Machine-learning estimates, not calculations

surrogate r2SCAN+rVV10 gives trigonal Ti$_3$O(0001) grown on trigonal Ta$_2$C(10$\bar{1}$0) an ideal work of separation (W$_{sep}$) of 7.35 J m-2.
surrogate r2SCAN+rVV10 gives P4/nmm NdOCl(001) on I-42d ZnSiAs2(110) an ideal work of separation (W$_{sep}$) of 0.34 J m-2.
surrogate r2SCAN+rVV10 predicts that cubic YMg(100) grown on sulvanite-type Cu$_3$VSe$_4$(100) (remark: this method failed a lab check: work of separation) has an ideal work of separation (W$_{sep}$) of 2.3 J m-2.
surrogate r2SCAN+rVV10 predicts that cubic YPo(100) grown on cubic MgSe$_2$(110) (remark: this method failed a lab check: work of separation) has an ideal work of separation (W$_{sep}$) of 2.04 J m-2.
surrogate r2SCAN+rVV10 predicts that trigonal SrSb$_2$O$_6$(10$\bar{1}$2) grown on cubic SrO(100) has an ideal work of separation (W$_{sep}$) of 1.03 J m-2.
surrogate r2SCAN+rVV10 predicts that orthorhombic YGe$_3$(021) grown on hexagonal Co(10$\bar{1}$0) has an ideal work of separation (W$_{sep}$) of 3.05 J m-2.
surrogate r2SCAN+rVV10 predicts that the HfSi(111) (FeB type)/Ce(001) interface (remark: this method has passed no lab check, and failed one on pairs that react) has a separation work of 2.68 J m-2.
surrogate r2SCAN+rVV10 gives hexagonal LiPd(0001) grown on hexagonal Mg(10$\bar{1}$1) an ideal work of separation (W$_{sep}$) of 2.88 J m-2.
surrogate r2SCAN+rVV10 gives P6/mmm TaB2(10-11) on C2/m Ga2O3(100) (remark: this method failed a lab check: work of separation) an ideal work of separation (W$_{sep}$) of 0.82 J m-2.
surrogate r2SCAN+rVV10 gives Fm-3m CoSi2(110) on I4/mmm Hf3Te2(001) an ideal work of separation (W$_{sep}$) of 0.78 J m-2.
surrogate r2SCAN+rVV10 predicts that fcc Rh(111) grown on hexagonal TaSi$_2$(10$\bar{1}$1) has an ideal work of separation (W$_{sep}$) of 4.75 J m-2.
surrogate r2SCAN+rVV10 gives P63/mmc Nb2AlC(0001) on R-3m Sb2Te3(0001) (remark: this method failed a lab check: work of separation) an ideal work of separation (W$_{sep}$) of 2.08 J m-2.
surrogate r2SCAN+rVV10 gives hexagonal Dy(0001) grown on orthorhombic Sr$_2$PdO$_3$(001) (remark: this method failed a lab check: work of separation) an ideal work of separation (W$_{sep}$) of 1.95 J m-2.
surrogate r2SCAN+rVV10 gives hexagonal MgB$_2$(10$\bar{1}$1) grown on β-Ta$_2$N(0001) an ideal work of separation (W$_{sep}$) of 4.35 J m-2.
surrogate r2SCAN+rVV10 gives Co(0001) on KMgF3(110) (cubic perovskite structure) (remark: this method failed a lab check: a work of adhesion's change between two substrates) a separation work of 0.52 J m-2.
surrogate r2SCAN+rVV10 gives AlB2-type YSi$_2$(10$\bar{1}$0) grown on tetragonal BaTe$_3$(001) (remark: this method failed a lab check: work of separation) an ideal work of separation (W$_{sep}$) of 0.87 J m-2.
surrogate r2SCAN+rVV10 predicts that tetragonal CuAu(101) grown on cubic LiZn(110) has an ideal work of separation (W$_{sep}$) of 2.76 J m-2.
surrogate r2SCAN+rVV10 gives cubic Cs2PtCl6(110) with a hexagonal Ti(10-11) overlayer (remark: this method failed a lab check: work of separation) an ideal work of separation (W$_{sep}$) of 2.26 J m-2.
surrogate r2SCAN+rVV10 predicts that Im-3m Mo(110) on Pm-3m YAg(110) has an ideal work of separation (W$_{sep}$) of 3.18 J m-2.
surrogate r2SCAN+rVV10 predicts that orthorhombic BaNb$_2$O$_6$(001) grown on orthorhombic CuSbS$_2$(001) has an ideal work of separation (W$_{sep}$) of 0.88 J m-2.
surrogate r2SCAN+rVV10 gives tetragonal Hf$_2$Si(211) grown on L12 ThRh$_3$(100) an ideal work of separation (W$_{sep}$) of 5.57 J m-2.
surrogate r2SCAN+rVV10 predicts that cubic GaSb(110) grown on rhombohedral RbTbS$_2$(10$\bar{1}$4) has an ideal work of separation (W$_{sep}$) of 0.42 J m-2.
surrogate r2SCAN+rVV10 gives cubic PdCu$_3$(100) grown on tetragonal Mo$_2$B(211) an ideal work of separation (W$_{sep}$) of 3.86 J m-2.
surrogate r2SCAN+rVV10 gives orthorhombic TiGe$_2$(010) grown on rhombohedral AlF$_3$(0001) (remark: this method failed a lab check: work of separation) an ideal work of separation (W$_{sep}$) of 0.76 J m-2.
surrogate r2SCAN+rVV10 gives hexagonal NbN(10$\bar{1}$2) grown on tetragonal FeF$_2$(001) (remark: this method failed a lab check: work of separation) an ideal work of separation (W$_{sep}$) of 2.49 J m-2.
surrogate r2SCAN+rVV10 gives cubic AcH$_2$(110) grown on hexagonal TaS$_2$(0001) an ideal work of separation (W$_{sep}$) of 2.03 J m-2.
surrogate r2SCAN+rVV10 gives Fm-3m Cs2GeF6(111) on R-3 ScCl3(0001) an ideal work of separation (W$_{sep}$) of 0.18 J m-2.
surrogate r2SCAN+rVV10 gives tetragonal Hf$_2$Si(211) grown on cubic ZrN(100) an ideal work of separation (W$_{sep}$) of 2.25 J m-2.
surrogate r2SCAN+rVV10 gives hexagonal Zn(0001) grown on hexagonal InGaO$_3$(0001) (remark: this method failed a lab check: work of separation) an ideal work of separation (W$_{sep}$) of 0.88 J m-2.
surrogate r2SCAN+rVV10 gives cubic TiN(100) grown on tetragonal PbTiO$_3$(210) (remark: this method failed a lab check: work of separation) an ideal work of separation (W$_{sep}$) of 1.99 J m-2.
surrogate r2SCAN+rVV10 predicts that orthorhombic YF$_3$(010) grown on monoclinic ZrSe$_3$(001) has an ideal work of separation (W$_{sep}$) of 0.24 J m-2.
surrogate r2SCAN+rVV10 predicts that cubic LaH$_2$(111) grown on cubic SrTl(111) has an ideal work of separation (W$_{sep}$) of 1.14 J m-2.